Output of a DFT surrogate for materials that may not exist (not first-principles results).

ML-r²SCAN+U shifted to the HSE06 gap run on MnBa4SbO8 (C2, No. 5) finished: long-wavelength Δn = 0.061
ML-r²SCAN+U shifted to the HSE06 gap run on Co2CeCaBa2BrO7 (Cm, No. 8) finished: long-wavelength Δn = 0.090
ML-r²SCAN shifted to the HSE06 gap run on ZnCr2PuS6 (R3) finished: long-wavelength Δn = 0.094
ML-r²SCAN+rVV10 shifted to the HSE06 gap run on Se34H20Cl4O2 (P-1, No. 2) finished: long-wavelength Δn = 0.33
ML-r²SCAN+rVV10 shifted to the HSE06 gap run on AgYCaSe3 (P21/m, No. 11) finished: long-wavelength Δn = 0.060
ML-r²SCAN+rVV10 shifted to the HSE06 gap run on Cs2TeI2Cl4 (I4/mmm, No. 139) finished: long-wavelength Δn = 0.44
ML-r²SCAN+rVV10 shifted to the HSE06 gap run on TlThSe2Cl (P21/m) finished: long-wavelength Δn = 0.178
ML-r²SCAN+rVV10 shifted to the HSE06 gap run on In4ThTe6S2 (P1, No. 1) finished: long-wavelength Δn = 0.124